All values below are estimates from a machine-learned model of what the named method would give, not calculations or measurements. Some random noise has been added.

For reference, the ML-estimated HSE06 binding energy E$_b$ for neutral defects (energy cost of separating the pair) for the (Li$_{i}$–Se$_{Te}$) defect complex in zinc telluride (F$\bar{4}$3m, #216) is 0.4 eV.
What does ML-estimated r2SCAN give for the interface segregation energy (lowest-energy interface site minus semiconductor bulk site) of the Se_Si substitutional defect at the Nb3Ga2 (relaxed from COD 1523839)/Si (110) interface (remark: an idealized interface)? -2.3 eV.
ML-estimated r2SCAN+rVV10 relaxed separation work (lower of the values for leaving the impurity on the film or on the substrate) for δ-MoN-structured MoN (10-11) covered first with magnesium impurities at 2.3e14 cm⁻² and then with Rh (001) (remark: this method has passed no lab check, and failed one on pairs that react): 3.8 J/m2.
The solute segregation energy (energy with the dopant at its preferred interface site less that with it in the semiconductor) for an extra niobium atom between lattice sites at the LaGe (relaxed from COD 7222537)/Si (110) interface (remark: an idealized interface), according to ML-estimated r2SCAN, is -2.28 eV.
When the interface between Ce (001) and C40-structured TaSi2 (10-11) containing 1.2e15 atoms/cm² of carbon (remark: not checked against measurements) is treated with ML-estimated r2SCAN, the relaxed work of separation is 1.94 J/m2.
As for the Te_Si substitutional defect at the interface of a-Ta0.9Nb0.1O2.5 on Si (100) (remark: an idealized interface; a learned potential made the glass), the solute segregation energy (energy with the dopant at its preferred interface site less that with it in the semiconductor) with ML-estimated r2SCAN comes out at -1.6 eV.
Property: trap binding energy (last interstitial only, all species neutral, positive if trapped); system: the S_i defect held at the AsV complex in diamond cubic Si; ML-estimated HSE06 value: 4.7 eV.
Our ML-estimated HSE06 estimate of the binding energy (positive if they attract) (between neutral defects) for Ni on Ge's site next to interstitial Ti in diamond-cubic Ge (Fd-3m) is 2.0 eV.
When a lithium–antimony defect pair (Li_i–Sb_Zn) in zinc telluride (ZnTe) is treated with ML-estimated HSE06, the complex binding energy for neutral pair from neutral constituents (energy cost of separating the pair) is 0.9 eV.
The ML-estimated r2SCAN result for the best-site segregation energy (interface minus semiconductor interior) of tungsten at an interstitial site at the interface that Ge (110) forms with Ru2Si (remark: an idealized interface) is -3.09 eV.
Applied to a nearest-neighbor Zr_Zn–Sb_S pair in cubic ZnS, ML-estimated HSE06 gives the binding energy E_b (positive means attraction) for neutral pair from neutral constituents as 3.0 eV.
Result for the Re–Sc complex (Re_{Ga}–Sc_{i}) in wurtzite GaN (No. 186), ML-estimated HSE06 level, E_bind (neutral defects, positive means attraction): about 0.18 eV.
Using ML-estimated r2SCAN, we find that the work of adhesion (energy per area to part the interface into relaxed surfaces, leaving the impurity where the energy is lower) for the Sn (100)/Fe2P-structured Pd2Si (10-11) boundary decorated with 5.5 atoms/nm² of boron (remark: not checked against measurements) is 0.9 J/m2.
With ML-estimated HSE06, the complex binding energy (positive means attraction) for neutral defects for a complex of Ge substituting for Sc and Ta substituting for Sc in cubic Sc2O3 is 0.0 eV.
For a C–S defect pair (CO–SO) in beta-gallium(III) oxide (C2/m, no. 12), the binding energy (positive if they attract) (between neutral defects) at the ML-estimated HSE06 level of theory is -0.38 eV.
Density functional theory with ML-estimated HSE06 puts the E_bind (neutral pair from neutral constituents, positive = bound) for the H_i-Al_i complex in zinc-blende Si0.5Ge0.5 (ordered alloy phase) at about 1.66 eV.
The short answer is that the ML-estimated HSE06 binding energy of the complex (energy released on pairing) for neutral defects for the complex formed by a substitutional Hf impurity at the Si site and Au at an interstitial site in zinc-blende SiGe (alloy in an ordered configuration) is 1.9 eV.
Our ML-estimated HSE06 estimate of the total association energy (energy released when the vacancy and all dopants come together, all species neutral) for the GeAs2V complex in diamond cubic silicon is 3.95 eV.
